Estimated by a model fitted to DFT

compound; theory; remark; work of separation [J m⁻²]
cubic ZrC(100) deposited on cubic CoGa(111); ML-predicted r2SCAN+rVV10; -; 3.7
cubic Ti₃InN(111) deposited on hexagonal NbN(10-11); ML-predicted r2SCAN+rVV10; -; 3.7
I41/amd Sn(100) on P63/mmc TaS2(0001); ML-predicted r2SCAN+rVV10; -; 1
cubic Ag(111) deposited on hexagonal Hf₅Ge₃(0001); ML-predicted r2SCAN+rVV10; -; 2.6
CoAl(110) on LiTaO3(10−10) (lithium niobate structure); ML-predicted r2SCAN+rVV10; this method failed a lab check: a work of adhesion's change between two substrates; 1.3
tetragonal GeO₂(100) deposited on trigonal BaMg₂As₂(10-11); ML-predicted r2SCAN+rVV10; -; 0.7
P-6m2 WC(11-20) on Fm-3m SrCl2(110); ML-predicted r2SCAN+rVV10; this method failed a lab check: work of separation; 1.1
cubic AuZn(110) deposited on hexagonal Tm(10-10); ML-predicted r2SCAN+rVV10; -; 3.1